# Properties predicted by machine learning for real and hypothetical materials (not calculations)

HfC in contact with β-Ga2O3 (010) was studied in ML-r²SCAN with HSE06 band edges (remark: this method failed a lab check), where its Φ_Bn equals 0.1 eV. Within ML-r²SCAN with HSE06 band edges, Pt2Si in contact with Ge (001) (remark: this method failed a lab check) is found to have a Φ_Bn of 0.7 eV. Ti5Sn3 in contact with Si (110), with interfacial Ba was studied in ML-r²SCAN with HSE06 band edges (remark: this method failed a lab check), where its Φ_Bn equals 0.3 eV. NbRh3 in contact with AlN (0001) was studied in ML-r²SCAN with HSE06 band edges (remark: this method failed a lab check), where its Φ_Bn equals 3.3 eV. Within ML-r²SCAN with HSE06 band edges, BaGe in contact with 6H-SiC (0001) (remark: this method failed a lab check) is found to have a Φ_Bn of 0.6 eV. Within ML-r²SCAN with HSE06 band edges, Be2Fe on 6H-SiC(0001) (remark: this method failed a lab check) is found to have a Φ_Bn of 0.9 eV. Within ML-r²SCAN with HSE06 band edges, NbIr in contact with α-Ga2O3 (0001) (remark: this method failed a lab check) is found to have a Φ_Bn of 0.5 eV. Within ML-r²SCAN with HSE06 band edges, TiCu on GaN(000-1) (remark: this method failed a lab check) is found to have a Φ_Bn of 0.4 eV.